Within ML-r2SCAN+rVV10, ordered Cs0.2Rb0.8I in No. 166 (remark: without LO-TO splitting) is found to have a highest Γ-point phonon frequency of 116 1/cm.
Within ML-r2SCAN, Pb1 Pt1 Se1 in No. 198 (remark: without LO-TO splitting) is found to have a highest Γ-point phonon frequency of 179 1/cm.
As2 S1 Se1 Te1 in No. 15 was studied in ML-r2SCAN+rVV10 (remark: without LO-TO splitting), where its highest Γ-point phonon frequency equals 318 1/cm.
Within ML-r2SCAN, Fe2 Te3 in No. 12 (remark: without LO-TO splitting) is found to have a highest Γ-point phonon frequency of 213 1/cm.
Within ML-r2SCAN, ZnCoN2 in Pna21 (remark: without LO-TO splitting) is found to have a highest Γ-point phonon frequency of 760 1/cm.
Within ML-r2SCAN, Au1 Rb1 in No. 194 (remark: without LO-TO splitting) is found to have a highest Γ-point phonon frequency of 119 1/cm.
Within ML-r2SCAN+U, CsAs(SO4)2 in R-3 (remark: without LO-TO splitting) is found to have a highest Γ-point phonon frequency of 1243 1/cm.
Be1 Sb2 Si1 in No. 122 was studied in ML-r2SCAN+rVV10 (remark: without LO-TO splitting), where its highest Γ-point phonon frequency equals 509 1/cm.
Mo1 Se4 Tl2 in No. 157 was studied in ML-r2SCAN (remark: without LO-TO splitting), where its highest Γ-point phonon frequency equals 329 1/cm.
Within ML-r2SCAN, Ni1 Pt1 Si2 in No. 26 (remark: without LO-TO splitting) is found to have a highest Γ-point phonon frequency of 423 1/cm.
Ge1 In1 S3 in No. 162 was studied in ML-r2SCAN+rVV10 (remark: without LO-TO splitting), where its highest Γ-point phonon frequency equals 405 1/cm.
In1 S3 Sc1 in No. 11 was studied in ML-r2SCAN+rVV10 (remark: without LO-TO splitting), where its highest Γ-point phonon frequency equals 383 1/cm.
Mg3 O9 Sc4 in No. 166 was studied in ML-PBE0 (remark: without LO-TO splitting), where its highest Γ-point phonon frequency equals 694 1/cm.
Within ML-r2SCAN, Hf1 Sb10 Ti16 Zn3 in No. 87 (remark: without LO-TO splitting) is found to have a highest Γ-point phonon frequency of 306 1/cm.
Within ML-r2SCAN+rVV10, Ba10N5ICl4 in R-3m (remark: without LO-TO splitting) is found to have a highest Γ-point phonon frequency of 423 1/cm.
Al2 Ba9 In4 P12 in No. 143 was studied in ML-r2SCAN (remark: without LO-TO splitting), where its highest Γ-point phonon frequency equals 386 1/cm.
Within ML-r2SCAN, Ge10 Hf2 Tb6 Zr3 in No. 164 (remark: without LO-TO splitting) is found to have a highest Γ-point phonon frequency of 230 1/cm.
As2 Cu1 Ga3 Se2 in No. 115 was studied in ML-r2SCAN (remark: without LO-TO splitting), where its highest Γ-point phonon frequency equals 272 1/cm.
Within ML-r2SCAN, RaMg5Nb2O2N6 in Pm (remark: without LO-TO splitting) is found to have a highest Γ-point phonon frequency of 820 1/cm.
H1 Mo1 Na1 O4 in No. 14 was studied in ML-r2SCAN (remark: without LO-TO splitting), where its highest Γ-point phonon frequency equals 3005 1/cm.
Within ML-r2SCAN+U, F30 Fe3 In3 Lu2 Tl2 in No. 5 (remark: without LO-TO splitting) is found to have a highest Γ-point phonon frequency of 614 1/cm.
Ba1 Bi2 O4 in No. 62 was studied in ML-r2SCAN (remark: without LO-TO splitting), where its highest Γ-point phonon frequency equals 586 1/cm.
Al6 Ba5 O14 in No. 36 was studied in ML-r2SCAN (remark: without LO-TO splitting), where its highest Γ-point phonon frequency equals 866 1/cm.
F5 K1 Na1 Tl1 in No. 15 was studied in ML-r2SCAN (remark: without LO-TO splitting), where its highest Γ-point phonon frequency equals 483 1/cm.
Within ML-r2SCAN+rVV10, Ir1 La1 S3 in No. 11 (remark: without LO-TO splitting) is found to have a highest Γ-point phonon frequency of 393 1/cm.
Within ML-r2SCAN+rVV10, ordered Ba5.5Ca1.5AlAs6 in No. 147 (remark: without LO-TO splitting) is found to have a highest Γ-point phonon frequency of 359 1/cm.
MgLu2O4 in Imma was studied in ML-r2SCAN+U (remark: without LO-TO splitting), where its highest Γ-point phonon frequency equals 650 1/cm.
F6 Li3 U1 in No. 12 was studied in ML-r2SCAN+U (remark: without LO-TO splitting), where its highest Γ-point phonon frequency equals 501 1/cm.
NaLaSiS4 in P21 was studied in ML-r2SCAN+rVV10 (remark: without LO-TO splitting), where its highest Γ-point phonon frequency equals 562 1/cm.
N1 Nb2 in No. 162 was studied in ML-r2SCAN (remark: without LO-TO splitting), where its highest Γ-point phonon frequency equals 600 1/cm.
Be1 Cl8 Li4 Zn1 in No. 123 was studied in ML-r2SCAN (remark: without LO-TO splitting), where its highest Γ-point phonon frequency equals 562 1/cm.
BiCo2BP2O10 in P212121 was studied in ML-r2SCAN+U (remark: without LO-TO splitting), where its highest Γ-point phonon frequency equals 1231 1/cm.